Machine-learning estimates, not calculations

Task: estimate the ML-r2SCAN+rVV10 result for Cu2S (100) [P4_32_12]/LiBr (100) [Fm-3m].
Answer: W_sep 0.3 J/m2

Q: What does ML-r2SCAN+rVV10 give for F-43m ZnTe(100) on Fddd Sc2S3(001)?
A: The W_sep is 0.5 J/m2.

Q: What does ML-r2SCAN+rVV10 give for TaMoN (001) [P4/nmm]/PtSi (100) [Pnma]?
A: The W_sep is 2.1 J/m2.

Task: estimate the ML-r2SCAN+rVV10 result for Ru4Si3 (001) [Pnma]/TiB2 (0001) [P6/mmm].
Answer: W_sep 5.5 J/m2

Task: estimate the ML-r2SCAN+rVV10 result for LiGa (110) [Fd-3m]/CuAlTe2 (001) [I-42d] (remark: this method failed a lab check: work of separation).
Answer: W_sep 0.9 J/m2

Q: What does ML-r2SCAN+rVV10 give for TaSi2 (10-10) [P6_422]/Pt (111) [Fm-3m]?
A: The W_sep is 4.7 J/m2.

Q: What does ML-r2SCAN+rVV10 give for Cmcm SrSn(111) on P4/mmm CoPt(001)?
A: The W_sep is 2.8 J/m2.

Task: estimate the ML-r2SCAN+rVV10 result for Zr2Si (001) [I4/mcm]/Ti3AlC (100) [Pm-3m].
Answer: W_sep 4.1 J/m2

Task: estimate the ML-r2SCAN+rVV10 result for NbPd3 (001) [I4/mmm]/NaYS2 (10-11) [R-3m] (remark: this method failed a lab check: work of separation).
Answer: W_sep 1.5 J/m2

Q: What does ML-r2SCAN+rVV10 give for Pt2B (0001) [P6_3/mmc]/BiVO4 (001) [Pbcn] (remark: this method failed a lab check: work of separation)?
A: The W_sep is 1.3 J/m2.

Q: What does ML-r2SCAN+rVV10 give for ThP (100) [Fm-3m]/TmMg (100) [Pm-3m]?
A: The W_sep is 1.9 J/m2.

Task: estimate the ML-r2SCAN+rVV10 result for Co2B (101) [I4/mcm]/NiAl (110) [Pm-3m].
Answer: W_sep 4.1 J/m2

Q: What does ML-r2SCAN+rVV10 give for W (110) [Im-3m]/LaOS (201) [Cmce] (remark: this method failed a lab check: work of separation)?
A: The W_sep is 2.1 J/m2.

Q: What does ML-r2SCAN+rVV10 give for Ru (0001) in contact with SnO2 (100) (rutile structure) (remark: this method failed a lab check: a work of adhesion's change between two substrates)?
A: The W_sep is 2 J/m2.

Task: estimate the ML-r2SCAN+rVV10 result for CuI (110) [F-43m]/YPtSb (110) [F-43m].
Answer: W_sep 0.9 J/m2

Task: estimate the ML-r2SCAN+rVV10 result for I4/mmm WSi2(110) on P-3m1 AgScSe2(10-10) (remark: this method failed a lab check: work of separation).
Answer: W_sep 1.6 J/m2

Task: estimate the ML-r2SCAN+rVV10 result for Pd4Se (100) [P-42_1c]/BaSb2O6 (10-12) [P-31m] (remark: this method failed a lab check: work of separation).
Answer: W_sep 1.6 J/m2

Task: estimate the ML-r2SCAN+rVV10 result for CrO2 (110) [P4_2/mnm]/V3B4 (001) [Immm].
Answer: W_sep 3.6 J/m2

Task: estimate the ML-r2SCAN+rVV10 result for HfS2 (0001) [P-3m1]/CdTe (111)A [F-43m].
Answer: W_sep 0.3 J/m2

Q: What does ML-r2SCAN+rVV10 give for CuScO2 (10-10) [P6_3/mmc]/InN (11-20) [P6_3mc]?
A: The W_sep is 0.8 J/m2.

Task: estimate the ML-r2SCAN+rVV10 result for BP (110) [F-43m]/Ca3SiO (001) [Pnma].
Answer: W_sep 1.2 J/m2

Task: estimate the ML-r2SCAN+rVV10 result for Co2FeSi (110) [Fm-3m]/ZnO (11-20) [P6_3mc] (remark: this method failed a lab check: work of separation).
Answer: W_sep 2.2 J/m2

Q: What does ML-r2SCAN+rVV10 give for La(111) on Sr-ended SrZrO3(010) (orthorhombic perovskite structure) (remark: this method failed a lab check: a work of adhesion's change between two substrates)?
A: The W_sep is 1.3 J/m2.

Task: estimate the ML-r2SCAN+rVV10 result for P4/mmm MnPt(101) on Pm-3m TbHg(100).
Answer: W_sep 3.3 J/m2